Neural-network predictions for possibly hypothetical materials (not simulated directly):

When Nb3VCo2O12 (space group C2/m) is calculated with ML-r2SCAN+U shifted to the HSE06 gap, the direct-transition absorption onset at α = 1 × 10⁴ cm⁻¹ is 2.75 eV.
We ran ML-r2SCAN+U shifted to the HSE06 gap on CaZn3As4O12 (space group P-1, triclinic) and found that its direct-transition absorption onset at α = 1 × 10⁴ cm⁻¹ is 5.07 eV.
We ran ML-r2SCAN shifted to the HSE06 gap on La3Al3Bi4O15 (space group P42/mmc, tetragonal) and found that its direct-transition absorption onset at α = 1 × 10⁴ cm⁻¹ is 3.59 eV.
When Ag2NiGaF7 (space group Imma) is calculated with ML-r2SCAN+U shifted to the HSE06 gap, the direct-transition absorption onset at α = 1 × 10⁴ cm⁻¹ is 4.65 eV.
We ran ML-r2SCAN shifted to the HSE06 gap + SOC on Ca4BiNS (space group Cmcm) and found that its direct-transition absorption onset at α = 1 × 10⁴ cm⁻¹ is 1.49 eV.
When Ag2MnF6 (space group P-3) is calculated with ML-r2SCAN+U shifted to the HSE06 gap, the direct-transition absorption onset at α = 1 × 10⁴ cm⁻¹ is 3.07 eV.
We ran ML-r2SCAN shifted to the HSE06 gap on V2O2ClF (space group I4/m, tetragonal) and found that its direct-transition absorption onset at α = 1 × 10⁴ cm⁻¹ is 2.89 eV.
When Ba5SiO4Br6 (space group C2/c, monoclinic) is calculated with ML-r2SCAN+rVV10 shifted to the HSE06 gap, the direct-transition absorption onset at α = 1 × 10⁴ cm⁻¹ is 6.06 eV.
When Sc3Cr3Sb2O16 (space group Cm) is calculated with ML-r2SCAN+U shifted to the HSE06 gap, the direct-transition absorption onset at α = 1 × 10⁴ cm⁻¹ is 2.02 eV.
We ran ML-r2SCAN shifted to the HSE06 gap on Na2SbF5 (space group P212121, orthorhombic) and found that its direct-transition absorption onset at α = 1 × 10⁴ cm⁻¹ is 6.37 eV.
When Cs5BiMo4O16 (space group C2/c, monoclinic) is calculated with ML-r2SCAN shifted to the HSE06 gap, the direct-transition absorption onset at α = 1 × 10⁴ cm⁻¹ is 5.03 eV.
When Cs3Ta2AsS11 (space group P21, monoclinic) is calculated with ML-r2SCAN+rVV10 shifted to the HSE06 gap, the direct-transition absorption onset at α = 1 × 10⁴ cm⁻¹ is 2.76 eV.
When K2Ca2AsP (space group P4mm, tetragonal) is calculated with ML-r2SCAN+rVV10 shifted to the HSE06 gap, the direct-transition absorption onset at α = 1 × 10⁴ cm⁻¹ is 2.58 eV.
We ran ML-r2SCAN shifted to the HSE06 gap on Sb8Pb8Cl7O16F (space group P1) and found that its direct-transition absorption onset at α = 1 × 10⁴ cm⁻¹ is 3.63 eV.
When CaGa2Br8 (space group C2/m, monoclinic) is calculated with ML-r2SCAN+rVV10 shifted to the HSE06 gap, the direct-transition absorption onset at α = 1 × 10⁴ cm⁻¹ is 4.41 eV.
When BaSrMgAs2 (space group Cmc21, orthorhombic) is calculated with ML-r2SCAN+rVV10 shifted to the HSE06 gap, the direct-transition absorption onset at α = 1 × 10⁴ cm⁻¹ is 1.83 eV.
We ran ML-r2SCAN+U+rVV10 shifted to the HSE06 gap on Cs3SiH7 (space group P4/mbm, tetragonal) and found that its direct-transition absorption onset at α = 1 × 10⁴ cm⁻¹ is 4.00 eV.
When C5H4O2Te3 (space group P21/c, monoclinic) is calculated with ML-r2SCAN+rVV10 shifted to the HSE06 gap, the direct-transition absorption onset at α = 1 × 10⁴ cm⁻¹ is 1.58 eV.
We ran ML-r2SCAN+rVV10 shifted to the HSE06 gap on Cs2Ce2MgSe6 (space group C2/m) and found that its direct-transition absorption onset at α = 1 × 10⁴ cm⁻¹ is 2.17 eV.
We ran ML-r2SCAN shifted to the HSE06 gap on Mg2SiSnO6 (space group P-1, triclinic) and found that its direct-transition absorption onset at α = 1 × 10⁴ cm⁻¹ is 5.06 eV.
When PtIn2Se5 (space group I41/amd, tetragonal) is calculated with ML-r2SCAN+rVV10 shifted to the HSE06 gap, the direct-transition absorption onset at α = 1 × 10⁴ cm⁻¹ is 1.52 eV.
We ran ML-r2SCAN shifted to the HSE06 gap on La3PO3 (space group C2/m, monoclinic) and found that its direct-transition absorption onset at α = 1 × 10⁴ cm⁻¹ is 1.97 eV.
When Y2ScSn2GeP3S3 (space group P3m1, trigonal) is calculated with ML-r2SCAN+rVV10 shifted to the HSE06 gap, the direct-transition absorption onset at α = 1 × 10⁴ cm⁻¹ is 1.62 eV.
We ran ML-r2SCAN+rVV10 shifted to the HSE06 gap on NaTl2SrBr5 (space group Cmc21, orthorhombic) and found that its direct-transition absorption onset at α = 1 × 10⁴ cm⁻¹ is 4.15 eV.
When KTc2O4 (space group Imma, orthorhombic) is calculated with ML-r2SCAN+U shifted to the HSE06 gap, the direct-transition absorption onset at α = 1 × 10⁴ cm⁻¹ is 1.93 eV.
We ran ML-r2SCAN shifted to the HSE06 gap on Sr4GaRhF16 (space group C2/m, monoclinic) and found that its direct-transition absorption onset at α = 1 × 10⁴ cm⁻¹ is 2.19 eV.
We ran ML-r2SCAN shifted to the HSE06 gap on LiCuHfS3 (space group Pnnm, orthorhombic) and found that its direct-transition absorption onset at α = 1 × 10⁴ cm⁻¹ is 1.76 eV.
When Li2Pb3ThTe6 (space group C2/m, monoclinic) is calculated with ML-r2SCAN+rVV10 shifted to the HSE06 gap, the direct-transition absorption onset at α = 1 × 10⁴ cm⁻¹ is 2.19 eV.
We ran ML-r2SCAN+rVV10 shifted to the HSE06 gap on PbAs2Se2S2 (space group R-3m, rhombohedral) and found that its direct-transition absorption onset at α = 1 × 10⁴ cm⁻¹ is 1.22 eV.
When CaSrPtO3 (space group C2/m) is calculated with ML-r2SCAN shifted to the HSE06 gap, the direct-transition absorption onset at α = 1 × 10⁴ cm⁻¹ is 3.18 eV.
When RbCaTaSe4 (space group P21/m, monoclinic) is calculated with ML-r2SCAN+rVV10 shifted to the HSE06 gap, the direct-transition absorption onset at α = 1 × 10⁴ cm⁻¹ is 2.97 eV.
We ran ML-r2SCAN shifted to the HSE06 gap on Cu2AlPaO6 (space group I41/a, tetragonal) and found that its direct-transition absorption onset at α = 1 × 10⁴ cm⁻¹ is 3.54 eV.